Provenance: each value below was estimated by a machine-learned model emulating the named method, and none was calculated or measured. Some random noise has been added.

Result for Ti on a lattice site adjacent to interstitial H in diamond cubic Si, estimated HSE06 hybrid DFT level, binding energy of the complex (> 0 is attractive) for neutral pair from neutral constituents: about 1.7 eV.
We consider the vacancy-centred Bi3V cluster in diamond cubic Si (Fd-3m) after capturing interstitial Na, for which the estimated HSE06 hybrid DFT sequential binding energy (energy with which the preformed neutral cluster holds one further neutral interstitial) is about 1.2 eV.
Going by estimated HSE06 hybrid DFT, the complex binding energy for neutral defects (> 0 is attractive) for a nearest-neighbor Mg(Ge)–Cu(i) pair in zincblende Si0.5Ge0.5 (F-43m, alloy with ordered site occupancy) should be 2.04 eV.
Evaluating the stepwise interstitial binding energy for a vacancy with one Mg on neighbouring lattice sites in diamond cubic Si (Fd-3m) with one Ag atom in an interstitial position attached (remark: all defects neutral) with estimated HSE06 hybrid DFT gives about 3.2 eV.
For a complex of a substitutional Ca impurity and a substitutional W impurity (Ca_{Ge}–W_{Ge}) in diamond-cubic Ge (Fd-3m, No. 227), the binding energy (positive if bound) for neutral pair from neutral constituents expected from estimated HSE06 hybrid DFT is 2.1 eV.
